Machine-learning estimates, not calculations

ML-predicted HSE06 predicts that W substituting for Hf paired with a C_i interstitial in monoclinic HfO2 (space group P21/c) (remark: shallow levels aren't counted) has a transition level for +5/+4 relative to the VBM of 2.16 eV.
ML-estimated HSE06 gives the Hf_Ge substitutional defect as a nearest neighbour of an extra Be atom between lattice sites in alpha-quartz GeO2 (space group P3121) (remark: shallow levels aren't counted) a ε(+2/0) above the valence band maximum of 4.4 eV.
ML-HSE06 predicts that a N vacancy paired with a missing N atom in wurtzite GaN (space group P63mc) (remark: shallow levels aren't counted) has a +1/0 level, VBM-referenced of 2.48 eV.
ML-estimated HSE06 gives Mg on Ge's site next to Ni on Ge's site in diamond-cubic Ge (space group Fd-3m) (remark: shallow levels aren't counted) a transition level above valence band (0/-1) of 0.06 eV.
ML-predicted HSE06 predicts that the 1NN complex of the Ca_Al substitutional defect with F on the O sublattice in α-Al2O3 (space group R-3c) (remark: shallow levels aren't counted) has a location of ε(+1/0) above the valence band edge of 0.66 eV.
estimated HSE06 predicts that the Na_Y-Ni_i complex in cubic Y2O3 (space group Ia-3) (remark: shallow levels aren't counted) has a (+1/0) level measured from the valence band maximum of 1.31 eV.
ML-HSE06 gives Ga replacing a Ti atom next to Mn at a Ti site in anatase TiO2 (remark: shallow levels aren't counted) a position of the -1/-2 level above the VBM of 2.45 eV.
ML-HSE06 gives a F_O substitution next to iron at a hafnium site in HfZrO4 (space group Pc) (an ordered alloy) (remark: shallow levels aren't counted) a -1/-3 charge-state transition energy above the VBM of 5.22 eV.
ML-predicted HSE06 gives B on Si's site next to interstitial N in 4H-SiC (remark: shallow levels aren't counted) a 0/-1 level relative to the VBM of 2.06 eV.
ML-predicted HSE06 gives a complex of Br replacing an O atom and substitutional Si on the O sublattice in tetragonal SrTiO3 (remark: shallow levels aren't counted) a transition level above valence band (+7/+5) of 1.67 eV.
surrogate HSE06 gives a complex of substitutional Ba on the Si site and one Ag atom in place of a host Si atom at nearest-neighbour separation in zircon, ZrSiO4 (remark: shallow levels aren't counted) a (-1/-3) level measured from the valence band maximum of 2.58 eV.
surrogate HSE06 predicts that C on Mo's site next to Si on Mo's site in 2H-MoS2 (remark: shallow levels aren't counted) has a (-1/-2) level measured from the valence band maximum of 0.63 eV.
ML-HSE06 predicts that a complex of Mg substituting for Al and substitutional Si on the La sublattice in rhombohedral LaAlO3 (space group R-3c) (remark: shallow levels aren't counted) has a position of the 0/-2 level above the VBM of 4.76 eV.
estimated HSE06 predicts that interstitial Be next to interstitial Cr in 2H-WSe2 (remark: shallow levels aren't counted) has a ε(+2/+1) − E_V of 0.76 eV.
ML-HSE06 predicts that the La-on-Sn substitution and the V_O defect on neighbouring sites in litharge-type SnO (remark: shallow levels aren't counted) has a thermodynamic charge transition level (+1/0) from the valence band of 0.45 eV.
ML-HSE06 predicts that F on As's site next to interstitial Cr in zinc-blende GaAs (remark: shallow levels aren't counted) has a ε(+1/0) − E_V of 0.65 eV.
ML-HSE06 gives a complex of substitutional Sb on the Si sublattice and the Si vacancy in β-Si3N4 (space group P63/m) (remark: shallow levels aren't counted) a transition level for -1/-3 relative to the VBM of 2.73 eV.
ML-predicted HSE06 predicts that a vacancy on the O sublattice and the Se-on-O substitution side by side in alpha-quartz SiO2 (remark: shallow levels aren't counted) has an energy of the +2/0 transition above the valence band top of 2.69 eV.
ML-predicted HSE06 predicts that the In_Ga-Mo_Ga pair in monoclinic Ga2O3 (remark: shallow levels aren't counted) has a +1/0 charge-state transition energy above the VBM of 3.14 eV.
ML-HSE06 predicts that the Mn_Sc-V_O pair in cubic Sc2O3 (remark: shallow levels aren't counted) has a location of ε(+1/0) above the valence band edge of 3.73 eV.
ML-estimated HSE06 gives Mg on the Sn site beside substitutional B on the Sn sublattice in rutile SnO2 (space group P42/mnm) (remark: shallow levels aren't counted) a 0/-1 charge-state transition energy above the VBM of 1.14 eV.
estimated HSE06 gives Na substituting for In and substitutional N on the O site on neighbouring sites in bixbyite In2O3 (remark: shallow levels aren't counted) an energy of the +3/+2 transition above the valence band top of 1.33 eV.
estimated HSE06 gives a single Cl atom replacing P and an interstitial Na atom side by side in zinc-blende InP (space group F-43m) (remark: shallow levels aren't counted) a thermodynamic charge transition level (+3/+1) from the valence band of 0.75 eV.
estimated HSE06 gives a complex of the Se_O substitutional defect and one Sr atom in place of a host Zr atom at nearest-neighbour separation in monoclinic ZrO2 (remark: shallow levels aren't counted) a 0/-2 level relative to the VBM of 2.22 eV.
ML-HSE06 predicts that a nearest-neighbor pair of a Ca_i interstitial and substitutional Re on the Ca sublattice in CaF2 (space group Fm-3m) (remark: shallow levels aren't counted) has a ε(-1/-2) − E_V of 9.19 eV.